Properties predicted by machine learning for materials that may not exist (not simulated directly)

Crystal; Symmetry; Functional; Remark; Result
ScPd/BeTe(001); -; ML-r²SCAN; -; interfacial energy 0.07 J/m²
ScY4Gd3O12; #46; ML-r²SCAN; -; mean linear CTE at 300 K 6.9 ppm/°C
Hf0.95Mg0.05O1.95 glass; -; ML-r²SCAN; a learned potential made the glass; DC dielectric constant 19.1
Ti3Ir on InGaAs2(110); -; ML-r²SCAN; -; interfacial energy 0.08 J/m²